Estimates from a network trained on simulations for materials that may not exist

formula & method & remark & result \\
\hline
InGaP$_{2}$(100) [P$\bar{4}$m2] [zincblende (110)]/BiFeO$_{3}$(11$\bar{2}$0) [R3c] heterojunction & ML-r2SCAN+rVV10 with HSE06 band edges & - & valence-band edge of InGaP$_{2}$ above that of BiFeO$_{3}$ 1.7 eV \\
I41/amd TaBO4(110) on Pbca ZnAs(001) & ML-r2SCAN+rVV10 with HSE06 band edges & - & valence-band edge of TaBO$_{4}$ above that of ZnAs -4.1 eV \\
MnO$_{2}$(100) [P4$_{2}$/mnm]/MgTe(10$\bar{1}$0) [P6$_{3}$mc] heterojunction, coincidence cell 2 & ML-r2SCAN+rVV10 with HSE06 band edges & - & valence-band edge of MnO$_{2}$ above that of MgTe -1.0 eV \\
InGaN$_{2}$(100) [Pmc2$_{1}$] [wurtzite (11-20)]/GaF$_{3}$(10$\bar{1}$4) [R$\bar{3}$c] heterojunction & ML-r2SCAN+rVV10 with HSE06 band edges & - & valence-band edge of InGaN$_{2}$ above that of GaF$_{3}$ 4.2 eV \\
ZnP$_{2}$(001) [P4$_{3}$2$_{1}$2]/CaH$_{2}$(001) [Pnma] heterojunction & ML-r2SCAN+rVV10 with HSE06 band edges & - & valence-band edge of ZnP$_{2}$ above that of CaH$_{2}$ 1.3 eV \\
GeSb$_{2}$Te$_{4}$(0001) [R$\bar{3}$m]/InGaSb$_{2}$(100) [P$\bar{4}$m2] [zincblende (110)] heterojunction & ML-r2SCAN+rVV10 with HSE06 band edges & - & valence-band edge of GeSb$_{2}$Te$_{4}$ above that of InGaSb$_{2}$ -0.2 eV \\
F-43m AlAs(100) on Pnma YCuS2(100) & ML-r2SCAN+rVV10 with HSE06 band edges & - & valence-band edge of AlAs above that of YCuS$_{2}$ 0.9 eV \\
Pnma SrHfO3(010) on R-3m RbSmO2(10-14) & ML-r2SCAN+rVV10 with HSE06 band edges & 4f levels left out & valence-band edge of SrHfO$_{3}$ above that of RbSmO$_{2}$ 0.0 eV \\
Ba$_{2}$ZrS$_{4}$(001) [I4/mmm]/KMgF$_{3}$(100) [Pm$\bar{3}$m] heterojunction, coincidence cell 3 & ML-r2SCAN+rVV10 with HSE06 band edges & - & valence-band edge of Ba$_{2}$ZrS$_{4}$ above that of KMgF$_{3}$ 4.6 eV \\
KI(100) [Fm$\bar{3}$m]/RbO(001) [Immm] heterojunction & ML-r2SCAN+rVV10 with HSE06 band edges & - & valence-band edge of KI above that of RbO -3.6 eV \\
CdO(100) [Fm$\bar{3}$m]/SrWO$_{4}$(001) [I4$_{1}$/a] heterojunction, coincidence cell 2 & ML-r2SCAN+rVV10 with HSE06 band edges & - & valence-band edge of CdO above that of SrWO$_{4}$ 2.0 eV \\
RbLuSe$_{2}$(0001) [R$\bar{3}$m]/Sb$_{2}$Se$_{3}$(100) [Pnma] heterojunction & ML-r2SCAN+rVV10 with HSE06 band edges & - & valence-band edge of RbLuSe$_{2}$ above that of Sb$_{2}$Se$_{3}$ 1.2 eV \\
Fdd2 PtF4(100) on Pm-3m BaSnO3(100) & ML-r2SCAN+rVV10 with HSE06 band edges & - & valence-band edge of PtF$_{4}$ above that of BaSnO$_{3}$ -0.9 eV \\
Ca$_{2}$V$_{2}$O$_{7}$(101) [P$\bar{1}$]/InAs(111)A [F$\bar{4}$3m] heterojunction & ML-r2SCAN+rVV10 with HSE06 band edges & - & valence-band edge of Ca$_{2}$V$_{2}$O$_{7}$ above that of InAs -3.7 eV \\
Ar(111) [Fm$\bar{3}$m]/PbI$_{2}$(0001) [P6$_{3}$mc] [4H polytype] heterojunction, coincidence cell 2 & ML-r2SCAN+rVV10 with HSE06 band edges & - & valence-band edge of Ar above that of PbI$_{2}$ -4.5 eV \\
SrAs(10$\bar{1}$0) [P$\bar{6}$2m]/SnO$_{2}$(100) [P4$_{2}$/mnm] heterojunction, coincidence cell 3 & ML-r2SCAN+rVV10 with HSE06 band edges & - & valence-band edge of SrAs above that of SnO$_{2}$ 3.1 eV \\
BaZrO$_{3}$(110) [Pm$\bar{3}$m]/TiS$_{2}$(0001) [P$\bar{3}$m1] heterojunction & ML-r2SCAN+rVV10 with HSE06 band edges & - & valence-band edge of BaZrO$_{3}$ above that of TiS$_{2}$ -1.1 eV \\
P-4m2 CdZnTe2(100) [zincblende (110)] on Pnma LaYO3(001) & ML-r2SCAN+rVV10 with HSE06 band edges & - & valence-band edge of CdZnTe$_{2}$ above that of LaYO$_{3}$ 1.8 eV \\
Sr$_{3}$As$_{4}$(110) [Fdd2]/CdAs$_{2}$O$_{6}$(10$\bar{1}$0) [P$\bar{3}$1m] heterojunction, coincidence cell 3 & ML-r2SCAN+rVV10 with HSE06 band edges & - & valence-band edge of Sr$_{3}$As$_{4}$ above that of CdAs$_{2}$O$_{6}$ 3.7 eV \\
TiO$_{2}$(112) [I4$_{1}$/amd]/Gd$_{3}$NbO$_{7}$(010) [Cmcm] heterojunction & ML-r2SCAN+rVV10 with HSE06 band edges & 4f levels left out & valence-band edge of TiO$_{2}$ above that of Gd$_{3}$NbO$_{7}$ -1.4 eV \\
PdS$_{2}$(001) [Pbca]/YNbO$_{4}$(010) [C2/c] heterojunction & ML-r2SCAN+rVV10 with HSE06 band edges & - & valence-band edge of PdS$_{2}$ above that of YNbO$_{4}$ 3.0 eV \\
P213 RuSi(110) on R-3m GaGeTe(0001) & ML-r2SCAN+rVV10 with HSE06 band edges & - & valence-band edge of RuSi above that of GaGeTe 0.1 eV \\
Sb$_{2}$Te$_{3}$(0001) [R$\bar{3}$m]/SrCO$_{3}$(001) [Pnma] heterojunction & ML-r2SCAN+rVV10 with HSE06 band edges & - & valence-band edge of Sb$_{2}$Te$_{3}$ above that of SrCO$_{3}$ 1.4 eV \\
Er$_{2}$O$_{2}$Se(0001) [P$\bar{3}$m1]/La$_{2}$SiO$_{5}$(100) [P2$_{1}$/c] heterojunction & ML-r2SCAN+rVV10 with HSE06 band edges & 4f levels left out & valence-band edge of Er$_{2}$O$_{2}$Se above that of La$_{2}$SiO$_{5}$ 2.6 eV \\
In$_{2}$Si$_{2}$O$_{7}$(010) [C2/m]/La$_{2}$TiO$_{5}$(100) [Pnma] heterojunction & ML-r2SCAN+rVV10 with HSE06 band edges & - & valence-band edge of In$_{2}$Si$_{2}$O$_{7}$ above that of La$_{2}$TiO$_{5}$ -0.7 eV \\
F-43m ZnTe(110) on I4/mmm Ca4As2O(001) & ML-r2SCAN+rVV10 with HSE06 band edges & - & valence-band edge of ZnTe above that of Ca$_{4}$As$_{2}$O -0.1 eV \\
BiGaO$_{3}$(010) [Pcca]/Nb$_{2}$O$_{5}$(100) [C2/c] heterojunction & ML-r2SCAN+rVV10 with HSE06 band edges & - & valence-band edge of BiGaO$_{3}$ above that of Nb$_{2}$O$_{5}$ 2.6 eV \\
NaYS$_{2}$(0001) [R$\bar{3}$m]/GeSb$_{2}$Te$_{4}$(0001) [R$\bar{3}$m] heterojunction & ML-r2SCAN+rVV10 with HSE06 band edges & - & valence-band edge of NaYS$_{2}$ above that of GeSb$_{2}$Te$_{4}$ -0.2 eV \\
P-3m1 La2O2Se(0001) on Pm-3m BaSnO3(100) & ML-r2SCAN+rVV10 with HSE06 band edges & - & valence-band edge of La$_{2}$O$_{2}$Se above that of BaSnO$_{3}$ 1.9 eV \\
F-43m CdSe(110) on Pnma LaYO3(100), fit 2 & ML-r2SCAN+rVV10 with HSE06 band edges & - & valence-band edge of CdSe above that of LaYO$_{3}$ 1.3 eV \\
MgPdF$_{6}$(0001) [R$\bar{3}$]/Mg$_{4}$Ta$_{2}$O$_{9}$(0001) [P$\bar{3}$c1] heterojunction & ML-r2SCAN+rVV10 with HSE06 band edges & - & valence-band edge of MgPdF$_{6}$ above that of Mg$_{4}$Ta$_{2}$O$_{9}$ -2.6 eV \\
P-421m BaTe3(100) on P63/mmc GaS(0001) & ML-r2SCAN+rVV10 with HSE06 band edges & - & valence-band edge of BaTe$_{3}$ above that of GaS 0.4 eV \\